Approximate values from a learned model for possibly hypothetical materials

[ML-hybrid DFT (HSE06)] Y3CuSiS7 (P6_3), N at the S position (remark: further charges may be stable): donor ionization energy (+/0) = 2.51 eV
[ML-r2SCAN+rVV10 with HSE06 band edges] orthorhombic Mo2C(010) on rhombohedral GeTe(11-20) (remark: this method failed a lab check): Schottky barrier to the valence band = 0.06 eV
[ML-DFT (r2SCAN)] AlIn3P2Se2 (C2): total magnetic moment per atom = 0.000 μB/atom
[ML-DFT (r2SCAN)] GaMg2Pd3 (P6/mmm): maximum ρλ over the transport axes = 19.7 ×10⁻¹⁶ Ω m²
[ML-hybrid DFT (HSE06)] TiO2 (Pbcn), (110) surface, from the bulk band edges: E_vac − E_CBM = 4.11 eV
[ML-DFT (r2SCAN)] Sr12V7Ga3CuSn (P31m): vF,rms = 1.97 ×10⁵ m/s
[ML-DFT (r2SCAN)] ZnHfBi (P4/nmm) (remark: probably metallic, and in good metals electrons carry most of the heat): minimum lattice thermal conductivity = 0.498 W/m-K
[ML-DFT (r2SCAN)] AuRh4Ga5 (P4/mmm): solar absorptance αs (opaque) = 40.8 %